Output of a DFT surrogate for possibly hypothetical materials (not calculations):

Q: What does ML-r²SCAN+rVV10 with HSE06 band edges give for Pt(001) on NaCl(001) (rock salt structure)?
A: The electron barrier height is 3.37 eV.

Task: estimate the ML-r²SCAN+rVV10 with HSE06 band edges result for the BeAl2O4(101)/Mo(110) interface.
Answer: electron barrier height 4.16 eV

Task: estimate the ML-r²SCAN+rVV10 with HSE06 band edges result for Cu3Au(111) on YAlO3(001) (orthorhombic perovskite structure).
Answer: electron barrier height 3.69 eV

Q: What does ML-r²SCAN+rVV10 with HSE06 band edges give for the tetragonal zirconia-structured HfO2(101)/TiAl(101) interface?
A: The electron barrier height is 1.84 eV.